Machine-learning estimates for known or invented materials (not simulated directly).

Q: What does ML-DFT (r2SCAN) give for Fe3IrO6 (P2_1/m)?
A: The estimated band gap is 0.31 eV.

Q: What does ML-DFT (r2SCAN) give for amorphous Si0.79Ba0.11Al0.06La0.04O0.718N0.748 (remark: a learned potential made the glass)?
A: The static dielectric constant is 8.8.

Task: estimate the ML-r2SCAN+rVV10 result for ZrN(001) covered by Rh(001) (remark: this method failed a lab check).
Answer: work of separation 4.03 J/m²

Q: What does an ML model of the study of adsorption in HSE06+D4 (starting from r2SCAN's structures) give for the NiCu5Zn2 (120) surface (Pbam)?
A: The adsorption energy of S by HSE06+D4 is -1.72 eV.

Q: What does ML-hybrid DFT (HSE06) give for the Ni3LaCoO6 (10-11) surface (R-3c) (from the bulk band edges)?
A: The ionization potential is 5.29 eV.

Q: What does ML-DFT (r2SCAN) give for CdGa3As3Te (P6_3mc) (temp. 300 K)?
A: The isotopically pure lattice thermal conductivity is 8.8 W/(m K).

Task: estimate the ML-DFT (r2SCAN) result for Li2BiPuO6 (R3).
Answer: hole mass 2.09 m_e

Task: estimate the ML-DFT (r2SCAN) result for the (10-12) surface of Ca2Gd2O5 (P63/mmc).
Answer: ionization potential 4.21 eV

Task: estimate the ML-hybrid DFT (HSE06) result for WSiO3 (P4/ncc).
Answer: electronic permittivity 4.46

Q: What does ML-r2SCAN with HSE06 band edges give for Nb on Hf's site in Er2HfS5 (Pnma) (remark: further charges may be stable; 4f levels left out)?
A: The transition level above valence band (+1/0) is 1.27 eV.

Task: estimate the ML model of the study of adsorption in HSE06+D4 (starting from r2SCAN's structures) result for the (001) surface of Tm5Si2Sb2 (Cmce).
Answer: adsorption energy of OH by HSE06+D4 -2.81 eV

Task: estimate the ML-DFT (r2SCAN) result for SrCo2As2 (I4/mmm).
Answer: estimated band gap 0.00 eV

Q: What does ML-r2SCAN with HSE06 band edges give for TiFe/AlGaN2(0001) (remark: this method failed a lab check)?
A: The electron barrier is 0.90 eV.

Task: estimate the ML-DFT (r2SCAN) result for CaCoGe3 (Pm-3n).
Answer: plasma frequency 3.18 eV

Q: What does ML-r2SCAN+rVV10 give for Na9TaNb2Se12 (P2_1/c)?
A: The shear modulus is 10.9 GPa.

Q: What does ML-BEEF-vdW, on RPBE's structures give for the La2YInO (110) surface (P4/mmm)?
A: The adsorption energy of CO by BEEF-vdW is -2.09 eV.

Q: What does an ML model of the study of adsorption in HSE06 (starting from r2SCAN's structures) give for the (0001) surface of Hf4Th2N3 (P-3m1)?
A: The adsorption energy of H by HSE06 is -1.37 eV.

Q: What does ML-DFT (r2SCAN) give for MoPd8 (I4/mmm)?
A: The bulk modulus is 198 GPa.

Q: What does ML-DFT (r2SCAN) give for amorphous Sb64La36 oxynitride with 32% N (remark: a learned potential made the glass)?
A: The formation energy is -1.83 eV/atom.

Q: What does ML-DFT (r2SCAN) give for La4Zn3 (Pnma)?
A: The formation energy is -0.28 eV per atom.

Q: What does ML-DFT (r2SCAN) give for BaSi2O5 (Cmce)?
A: The estimated band gap is 4.91 eV.

Q: What does ML-DFT (r2SCAN) give for HfRh6Si4 (P-6m2)?
A: The plasma frequency is 2.97 eV.

Task: estimate the ML-DFT (r2SCAN) result for Zr5Ge3C (P6_3/mcm).
Answer: resistivity at 300 K 83 μΩ cm

Task: estimate the ML model of a dielectric-dependent hybrid+SOC result for a β-AlInxGa1−xO3 (x = 0.25)/β-Al0.25In0.25Ga1.5O3 heterostructure grown on β-Al0.5Ga1.5O3(001) (remark: this method failed a lab check).
Answer: electron barrier from the first layer into the second -0.54 eV

Q: What does ML-DFT (r2SCAN) give for the LaSF (10-13) surface (P6_3/mmc) (from the bulk band edges)?
A: The ionization potential is 5.81 eV.

Q: What does ML-DFT (r2SCAN) give for Nb2RuIn2Te4 (P4/m)?
A: The formation energy is -0.36 eV per atom.

Q: What does ML-r2SCAN with HSE06 band edges give for NbRh3/AlGaN2(000-1) (remark: this method failed a lab check)?
A: The electron barrier is 1.84 eV.

Task: estimate the ML-DFT (r2SCAN) result for MgLa/Ga2AsSb(001).
Answer: interface energy -2.16 J/m²

Task: estimate the ML-DFT (r2SCAN) result for LaAsO4 (P2_1/c).
Answer: mean linear thermal expansion at 300 K 7.6 ppm/K

Task: estimate the ML-DFT (r2SCAN) result for KTaO2(SO4)·H2O (P2_12_12_1).
Answer: hole mass 11.8 m_e

Q: What does ML-HSE06+SOC give for an Al0.375Ga0.625As0.8125Sb0.1875/InxGa1−xP (x = 0.625) heterostructure grown on In0.49Ga0.51As(110) (remark: this method failed a lab check)?
A: The electron barrier from the first layer into the second is -0.23 eV.

Task: estimate the ML-r2SCAN+rVV10 result for Ca3Nb6O11 (P-3m1).
Answer: mean electron effective mass 1.81 electron masses